Values estimated by a neural network (not first-principles results).

With ML-r2SCAN+rVV10, we obtain for Sn₀.₇₉In₀.₁₃Si₀.₀₈O₁.₉₃₅ glass (remark: a learned potential made the glass) a volumetric mass density of 6.30 g/cm³.
With ML-r²SCAN, we obtain for Mn₂Ni₅Ir₉ (#221) an E_f of -0.06 eV atom⁻¹.
With ML-HSE, we obtain for amorphous Ge30Si6Sb4Se60 (remark: a learned potential made the glass) a predicted bandgap without tail states of 2.15 eV.
With ML-r²SCAN, we obtain for an amorphous SiO₂/HfO₂ gate stack with 75% Sn–25% Be oxide dipole layer (remark: a learned potential made the glass; this method failed a lab check; the HfO2 is largely crystalline) a ΔV_th of 0.003 V.
Calculations on a Cd-for-In substitution (Cd_In) in InGaS₃ (#36) (defect formation energy minimized over growth conditions) with ML-r2SCAN+rVV10 with HSE06 band edges (remark: further charges may be stable) yield a defect formation enthalpy with the Fermi energy at midgap of 0.43 eV.
With ML-r²SCAN, we obtain for La3PO3 (R-3) an E_f of -3.07 eV atom⁻¹.
With ML-r2SCAN+rVV10 with HSE06 band edges, we obtain for the SmRh(100)/ZnGa₂O₄(111) interface (remark: this method failed a lab check; 4f levels left out) an E_c − E_F at the interface of 0.16 eV.
Calculations on IrPd₂Co₈ (#12) with ML-r²SCAN yield an E_f of 0.04 eV atom⁻¹.